Estimated by a model fitted to DFT

film of P4₂/mnm GeO₂(101) on Fm-3m Mg₂Si(111); surrogate r²SCAN+rVV10; work of separation W_sep: 1.74 J m-2
film of Im-3m Li(110) on Fm-3m Li₂O(111); surrogate r²SCAN+rVV10 (remark: this method failed a lab check: work of separation); work of separation W_sep: 0.38 J m-2
film of Cmcm CaAg(010) on Immm CsS(101); surrogate r²SCAN+rVV10 (remark: this method failed a lab check: work of separation); work of separation W_sep: 1.17 J m-2
film of Pnma Pd₃B(001) on I4/mmm NbGa₃(001); surrogate r²SCAN+rVV10; work of separation W_sep: 3.03 J m-2
Pnma SrY2O4(001) on Pmc21 ScAlN2(110) [wurtzite (10-10)]; surrogate r²SCAN+rVV10; work of separation W_sep: 1.87 J m-2
film of Fm-3m Rh₂P(111) on C2/m TaAs₂(10-1); surrogate r²SCAN+rVV10; work of separation W_sep: 1.88 J m-2
film of I4/m Nb₅Se₄(110) on P4/mmm MnPd(110); surrogate r²SCAN+rVV10; work of separation W_sep: 1.77 J m-2
film of Pm-3m VRh₃(111) on I4/mcm Hf₂Si(001); surrogate r²SCAN+rVV10; work of separation W_sep: 4.9 J m-2
film of P-3m1 Ba₃MgNb₂O₉(0001) on Cmc2₁ Ge₂ON₂(100); surrogate r²SCAN+rVV10; work of separation W_sep: 1.34 J m-2
film of Fm-3m TiC(100) on R-3m NaInS₂(10-11); surrogate r²SCAN+rVV10 (remark: this method failed a lab check: work of separation); work of separation W_sep: 0.39 J m-2
film of Fm-3m PtIn₂(111) on Im-3m Ta(110); surrogate r²SCAN+rVV10; work of separation W_sep: 2.81 J m-2
film of Pbca PdSe₂(001) on P4/nmm PrOI(001); surrogate r²SCAN+rVV10; work of separation W_sep: 0.32 J m-2